Crystal  Symmetry  Method  Result
Al₂W₃N₆  P6₃/mcm, No. 193  ML-r²SCAN  r2SCAN electronic dielectric constant 10.9
Mn2SeS  C2  ML-r²SCAN  high-frequency dielectric constant 6.09